## Ga4SbSe3 [I4/mmm]
ML-r2SCAN+rVV10 results
remark: without LO-TO splitting
highest phonon wavenumber at q = 0 (without LO–TO splitting): 176 cm^-1

## orthorhombic Cd₂CsPH₂ [Cmcm, orthorhombic]
ML-r2SCAN results
remark: without LO-TO splitting
highest phonon wavenumber at q = 0 (without LO–TO splitting): 1614 cm^-1

## K3Li3Si2 [R-3m]
ML-r2SCAN+rVV10 results
remark: without LO-TO splitting
highest phonon wavenumber at q = 0 (without LO–TO splitting): 506 cm^-1

## monoclinic K₄P₂S₆ [P2₁/c, monoclinic]
ML-r2SCAN+rVV10 results
remark: without LO-TO splitting
highest phonon wavenumber at q = 0 (without LO–TO splitting): 621 cm^-1

## rhombohedral iridium tin oxide (IrSnO₃) [R3̄, rhombohedral]
ML-r2SCANh results
remark: without LO-TO splitting
highest phonon wavenumber at q = 0 (without LO–TO splitting): 679 cm^-1

## Sr4Ti2Ir2C3 [R-3m]
ML-r2SCAN results
remark: without LO-TO splitting
highest phonon wavenumber at q = 0 (without LO–TO splitting): 769 cm^-1

## rhombohedral Ra₂AsBr [R3̄m, rhombohedral]
ML-r2SCAN+rVV10 results
remark: without LO-TO splitting
highest phonon wavenumber at q = 0 (without LO–TO splitting): 132 cm^-1

## rhombohedral indium iodide (InI₂) [R3m, rhombohedral]
ML-r2SCAN+rVV10 results
remark: without LO-TO splitting
highest phonon wavenumber at q = 0 (without LO–TO splitting): 165 cm^-1

## rhombohedral MoLaBaLiO₆ [R3, rhombohedral]
ML-r2SCAN results
remark: without LO-TO splitting
highest phonon wavenumber at q = 0 (without LO–TO splitting): 803 cm^-1

## cubic copper zinc cobalt sulfide (CuZnCo₄S₈) [F4̄3m, cubic]
ML-r2SCAN results
remark: without LO-TO splitting
highest phonon wavenumber at q = 0 (without LO–TO splitting): 407 cm^-1

## monoclinic InSbO₃ [C2/m, monoclinic]
ML-r2SCAN results
remark: without LO-TO splitting
highest phonon wavenumber at q = 0 (without LO–TO splitting): 704 cm^-1

## cubic lutetium ruthenium platinum oxide (Lu₂RuPtO₇) [Fd3̄m, cubic]
ML-r2SCAN results
remark: without LO-TO splitting
highest phonon wavenumber at q = 0 (without LO–TO splitting): 729 cm^-1

## tetragonal ordered ScAs₀.₅P₀.₅ [P4̄m2, tetragonal]
ML-r2SCAN+rVV10 results
remark: without LO-TO splitting
highest phonon wavenumber at q = 0 (without LO–TO splitting): 314 cm^-1

## rhombohedral NbAg₃Se₃S [R3m, rhombohedral]
ML-r2SCAN+rVV10 results
remark: without LO-TO splitting
highest phonon wavenumber at q = 0 (without LO–TO splitting): 375 cm^-1

## monoclinic bismuth titanium oxide (Bi₂Ti₃O₉) [P2₁/m, monoclinic]
ML-r2SCANh results
remark: without LO-TO splitting
highest phonon wavenumber at q = 0 (without LO–TO splitting): 867 cm^-1

## AlAsO4 [P21/m]
ML-r2SCAN+rVV10 results
remark: without LO-TO splitting
highest phonon wavenumber at q = 0 (without LO–TO splitting): 975 cm^-1

## tetragonal ordered Ti₀.₅Hf₀.₅O₂ [I4₁md, tetragonal]
ML-r2SCAN results
remark: without LO-TO splitting
highest phonon wavenumber at q = 0 (without LO–TO splitting): 812 cm^-1

## orthorhombic strontium vanadium nitride (Sr₂VN₃) [Cmce, orthorhombic]
ML-r2SCAN results
remark: without LO-TO splitting
highest phonon wavenumber at q = 0 (without LO–TO splitting): 931 cm^-1

## rhombohedral W₂Cu₂Ga₂NaCl₆O₆ [R3̄m, rhombohedral]
ML-r2SCAN+U+rVV10 results
remark: without LO-TO splitting
highest phonon wavenumber at q = 0 (without LO–TO splitting): 830 cm^-1

## hexagonal thallium lead lanthanum selenide (TlPb₂LaSe₄) [P6₃, hexagonal]
ML-r2SCAN+rVV10 results
remark: without LO-TO splitting
highest phonon wavenumber at q = 0 (without LO–TO splitting): 157 cm^-1

## Ga2Sn2Se4S3 [Ama2]
ML-r2SCAN+rVV10 results
remark: without LO-TO splitting
highest phonon wavenumber at q = 0 (without LO–TO splitting): 362 cm^-1

## rhombohedral manganese aluminum titanium oxide (MnAl₂TiO₆) [R3, rhombohedral]
ML-r2SCAN+U results
remark: without LO-TO splitting
highest phonon wavenumber at q = 0 (without LO–TO splitting): 735 cm^-1

## tetragonal AuB₂O₄ [I4̄2d, tetragonal]
ML-r2SCAN results
remark: without LO-TO splitting
highest phonon wavenumber at q = 0 (without LO–TO splitting): 1148 cm^-1

## hexagonal ZnBaGeO₄ [P6₃, hexagonal]
ML-r2SCAN results
remark: without LO-TO splitting
highest phonon wavenumber at q = 0 (without LO–TO splitting): 819 cm^-1

## orthorhombic Ca-Pt-Ga compound CaPtGa [Pnma, orthorhombic]
ML-r2SCAN results
remark: without LO-TO splitting
highest phonon wavenumber at q = 0 (without LO–TO splitting): 217 cm^-1

## cubic CoPIr [P2₁3, cubic]
ML-r2SCAN results
remark: without LO-TO splitting
highest phonon wavenumber at q = 0 (without LO–TO splitting): 412 cm^-1

## monoclinic Nb₂SrAs₂O₁₀ [P2₁, monoclinic]
ML-r2SCAN results
remark: without LO-TO splitting
highest phonon wavenumber at q = 0 (without LO–TO splitting): 954 cm^-1

## tetragonal InAgSiS₄ [I4̄, tetragonal]
ML-r2SCAN results
remark: without LO-TO splitting
highest phonon wavenumber at q = 0 (without LO–TO splitting): 518 cm^-1

## monoclinic sodium scandium manganese oxide (NaSc₇Mn₄O₁₈) [P2/m, monoclinic]
ML-PBEsol+U results
remark: without LO-TO splitting
highest phonon wavenumber at q = 0 (without LO–TO splitting): 744 cm^-1

## hexagonal Ga₅O₈H [P6₃mc, hexagonal]
ML-r2SCAN results
remark: without LO-TO splitting
highest phonon wavenumber at q = 0 (without LO–TO splitting): 3203 cm^-1

## monoclinic Mo₃GdBaNaO₁₂ [C2, monoclinic]
ML-r2SCAN+U results
remark: without LO-TO splitting
highest phonon wavenumber at q = 0 (without LO–TO splitting): 937 cm^-1

## rhombohedral CaSn₂O₆H₆ [R3̄, rhombohedral]
ML-r2SCANh results
remark: without LO-TO splitting
highest phonon wavenumber at q = 0 (without LO–TO splitting): 3765 cm^-1